Machine-learning estimates, not calculations

Compound	Space group	Case	Theory	Remark	Result
4H-SiC	-	nearest-neighbour configuration of a single Cu interstitial and Ba occupying one Si site	estimated HSE06	shallow levels aren't counted	thermodynamic 0/-1 level above the valence band 1.44 eV
diamond cubic Si	-	complex formed by a vanadium interstitial defect and interstitial Si	ML-estimated HSE	-	E_bind (positive = bound) for neutral pair from neutral constituents 2.46 eV
CdTe	F-43m	vanadium migration by the interstitial mechanism, zinc-blende, charge +1	ML-estimated HSE	-	migration barrier 0.76 eV
bixbyite In₂O₃	-	defect pair of Mg at the In position and the vanadium interstitial	ML-predicted DFT-HSE06	shallow levels aren't counted	transition level above valence band (+2/+1) 2.52 eV
BN	F-43m	substitutional Cl on the N sublattice diffusing with a N vacancy carrying total charge +3, zinc-blende	ML-r2SCAN	-	energy barrier for diffusion (excluding formation) 7.12 eV
anatase TiO2	I41/amd	extra F atom between lattice sites as a nearest neighbour of Zr at a site normally held by Ti	estimated HSE06	-	binding energy of the pair in charge state -1 0.1 eV
α-Al2O3	R-3c	Ba_Al-Cu_i complex	surrogate HSE06	shallow levels aren't counted	+2/+1 level, VBM-referenced 1.27 eV
zinc-blende GaP	F-43m	Hf_Ga substitutional defect next to the F_i defect	ML-predicted HSE06	shallow levels aren't counted	E(+2/0) − E_VBM 0.03 eV